| Compound | Space group | System | Functional | Surface energy [J m-2] |
|---|---|---|---|---|
| Tc3P | I-42m | (110) surface | ML-DFT (r2SCAN) | 2.00 |